# A fitted model's guesses (not calculations)

With ML-DFT (r2SCAN), we obtain for Ti3Zr on amorphous SiO2 (remark: a learned potential made the glass; this method failed a lab check) an effective work function of 3.7 eV.
With ML-DFT (r2SCAN), we obtain for crystalline NbAgN2 on amorphous HfO2 with 7 O/nm² between them (remark: a learned potential made the glass; this method failed a lab check) an effective work function of 5.0 eV.
Calculations on AuMo on amorphous Al2O3 with ML-DFT (r2SCAN) (remark: a learned potential made the glass; this method failed a lab check) yield an effective work function of 4.5 eV.
Calculations on the crystalline TaNbN2–amorphous Al2O3 interface with ML-DFT (r2SCAN) (remark: a learned potential made the glass; this method failed a lab check) yield an effective work function of 4.9 eV.